Surrogate-model predictions

## m-ZrO2, vacancy of O next to a vacancy of O
ML-estimated HSE06 results
binding energy (positive if they attract) (v_O(+1) + v_O(+2) → v_O–v_O(+3)): -0.24 eV